Surrogate-model predictions

## Ta₅N₆ (101̄0) (P6₃/mcm) grown on HoHg (100) (Pm3̄m)
ML-estimated r2SCAN+rVV10 results
work of separation: 4.4 J/m²

## Y₂Si₂O₇ (110) (C2/m) grown on MgAl₂Se₄ (0001) (R3̄m)
ML-estimated r2SCAN+rVV10 results
work of separation: 0.35 J/m²

## ZrO₂ (001) (P4₂/nmc) grown on ZnPdF₆ (0001) (R3̄)
ML-estimated r2SCAN+rVV10 results
work of separation: 0.51 J/m²

## Cu₂HgSiTe₄ (110) (I4̄2m) grown on BaF₂ (110) (Fm3̄m)
ML-estimated r2SCAN+rVV10 results
work of separation: 0.37 J/m²

## NbRu (101) (P4/mmm) grown on Ni (100) (Fm3̄m)
ML-estimated r2SCAN+rVV10 results
work of separation: 4.89 J/m²

## SrTl (110) (Pm3̄m) grown on Sc₅Ge₃ (101̄0) (P6₃/mcm)
ML-estimated r2SCAN+rVV10 results
work of separation: 1.82 J/m²

## Pm-3m ZrRu(100) on R-3m RbLaSe2(0001)
ML-estimated r2SCAN+rVV10 results
remark: this method failed a lab check: work of separation
work of separation: 0.4 J/m²

## NbSi₂ (101̄0) (P6₂22) grown on HfN (100) (Fm3̄m)
ML-estimated r2SCAN+rVV10 results
work of separation: 2.71 J/m²